Estimated by a model fitted to DFT

When the cubic NiO(100)/cubic CsBr(110) interface is calculated with estimated r2SCAN+rVV10, the work of separation is 0.41 J/m².
We ran estimated r2SCAN+rVV10 on the cubic ZrW2(110)/trigonal CaMg2As2(0001) interface (remark: this method failed a lab check: work of separation) and found that its work of separation is 2.21 J/m².
We ran estimated r2SCAN+rVV10 on C2/m TiO(201) on P42/nmc HfO2(001) (remark: this method failed a lab check: work of separation) and found that its work of separation is 1.82 J/m².
We ran estimated r2SCAN+rVV10 on Pnma Pt3Ge2(001) on P63mc ZnS(10-10) [4H polytype] (remark: this method failed a lab check: work of separation) and found that its work of separation is 0.94 J/m².
We ran estimated r2SCAN+rVV10 on the orthorhombic YGe(111)/tetragonal MgGeAs2(100) interface (remark: this method failed a lab check: work of separation) and found that its work of separation is 1.57 J/m².
When the tetragonal TmOI(001)/tetragonal Sr2ZnN2(110) interface is calculated with estimated r2SCAN+rVV10, the work of separation is 0.36 J/m².
We ran estimated r2SCAN+rVV10 on Nb(110) on Pd2Si(0001) (Fe2P structure) (remark: this method has passed no lab check, and failed one on pairs that react) and found that its work of separation is 3.76 J/m².
When the hexagonal Hf(10-10)/rhombohedral KSmS2(10-14) interface is calculated with estimated r2SCAN+rVV10 (remark: this method failed a lab check: work of separation), the work of separation is 1.5 J/m².
We ran estimated r2SCAN+rVV10 on a Ca(111) coating on tetragonal zirconia-structured ZrO2(001) (remark: this method failed a lab check: a work of adhesion's change between two substrates) and found that its work of separation is 1.55 J/m².
When the tetragonal MoSi2(001)/cubic NiAl(110) interface is calculated with estimated r2SCAN+rVV10, the work of separation is 2.94 J/m².
When the orthorhombic Cu3Sn(021)/trigonal Ni2In3(10-10) interface is calculated with estimated r2SCAN+rVV10, the work of separation is 2.57 J/m².
We ran estimated r2SCAN+rVV10 on the tetragonal TlInTe2(211)/InSe(0001) [P6_3/mmc] interface and found that its work of separation is 0.24 J/m².
We ran estimated r2SCAN+rVV10 on the orthorhombic ZrSi2(010)/cubic MgSc2S4(110) interface (remark: this method failed a lab check: work of separation) and found that its work of separation is 1.6 J/m².
We ran estimated r2SCAN+rVV10 on the cubic ScAs(100)/tetragonal Cu2CdSiTe4(001) interface (remark: this method failed a lab check: work of separation) and found that its work of separation is 0.61 J/m².
When the hexagonal Hf5Al3N(10-10)/orthorhombic Ge2ON2(100) interface is calculated with estimated r2SCAN+rVV10 (remark: this method failed a lab check: work of separation), the work of separation is 3.45 J/m².
When R-3m PdCoO2(0001) on Pm-3m Cu3Au(111) is calculated with estimated r2SCAN+rVV10, the work of separation is 3.83 J/m².
We ran estimated r2SCAN+rVV10 on the W(100) [Im-3m]/cubic MgAu(111) interface and found that its work of separation is 3.31 J/m².
When Pna21 MgGeN2(100) on Pmc21 AlGaN2(010) [wurtzite (10-10)] is calculated with estimated r2SCAN+rVV10, the work of separation is 4.18 J/m².
When the tetragonal Ba2ZnN2(101)/tetragonal MgF2(100) interface is calculated with estimated r2SCAN+rVV10, the work of separation is 0.32 J/m².
When Fm-3m Co2MnSi(111) on Pmn21 AgCd2GaS4(100) is calculated with estimated r2SCAN+rVV10 (remark: this method failed a lab check: work of separation), the work of separation is 2.12 J/m².
When the cubic Ni(100)/orthorhombic YSi(010) interface is calculated with estimated r2SCAN+rVV10, the work of separation is 2.78 J/m².
We ran estimated r2SCAN+rVV10 on the cubic Y2Ti2O7(110)/cubic Rb2Te(110) interface and found that its work of separation is 0.54 J/m².
We ran estimated r2SCAN+rVV10 on the monoclinic Pt5Se4(001)/orthorhombic LaScO3(100) interface (remark: this method failed a lab check: work of separation) and found that its work of separation is 0.85 J/m².
When the orthorhombic LiB3O5(100)/cubic RbCl(110) interface is calculated with estimated r2SCAN+rVV10, the work of separation is 0.49 J/m².
We ran estimated r2SCAN+rVV10 on the cubic Ni(110)/trigonal CaMg2Bi2(10-11) interface (remark: this method failed a lab check: work of separation) and found that its work of separation is 1.9 J/m².
We ran estimated r2SCAN+rVV10 on the orthorhombic YSi(111)/tetragonal Sn(100) interface and found that its work of separation is 1.5 J/m².
When the hexagonal MoS2(0001)/trigonal MgAl2C2(0001) interface is calculated with estimated r2SCAN+rVV10, the work of separation is 0.55 J/m².
When the hexagonal Ti3SiC2(10-12)/cubic LaMg(100) interface is calculated with estimated r2SCAN+rVV10, the work of separation is 2.51 J/m².
When Pm-3m TiTc(110) on P42/ncm AuBr(001) is calculated with estimated r2SCAN+rVV10 (remark: this method failed a lab check: work of separation), the work of separation is 2 J/m².
When Pm-3m MgAu(110) on P4/mmm NbIr(110) is calculated with estimated r2SCAN+rVV10, the work of separation is 3.02 J/m².
When P-6m2 NbN(10-12) on Pnma Sb2Se3(100) is calculated with estimated r2SCAN+rVV10 (remark: this method failed a lab check: work of separation), the work of separation is 2.82 J/m².
We ran estimated r2SCAN+rVV10 on Fm-3m SrCl2(111) on P-3m1 BaMg2P2(0001) and found that its work of separation is 0.32 J/m².